{"formula": "monoclinic NbZn2Sb2I3O8", "sg": "C2/c, no. 15", "xc": "ML-r2SCAN", "static dielectric constant": 16}
{"formula": "CaPb2RuTe6", "sg": "P21/c", "xc": "ML-r2SCAN", "bulk modulus [GPa]": 40}
{"formula": "tetragonal Ca2Ti2VInO10 (213)", "sg": "I-4m2, no. 119", "xc": "ML-r2SCAN", "ionization energy [eV]": 6.5}
{"formula": "monoclinic Sc5O8", "sg": "C2/m, no. 12", "xc": "ML-r2SCAN", "estimated band gap [eV]": 0.3}